Surrogate-model predictions for materials that may not exist (not simulated directly):

When PtAuGa2 (P4/mmm) is calculated with ML-r²SCAN, the highest plasma frequency is 7.9 eV.
When HfCo₁₂P₆ (R-3m, no. 166) is calculated with ML-r²SCAN, the highest plasma frequency is 1.8 eV.
When Cu₂ZnSbO₄ (I-42m, no. 121) is calculated with ML-r2SCAN+rVV10, the highest plasma frequency is 2.1 eV.
When Sc₂MgZr₅ (Amm2, no. 38) is calculated with ML-r²SCAN, the highest plasma frequency is 2.4 eV.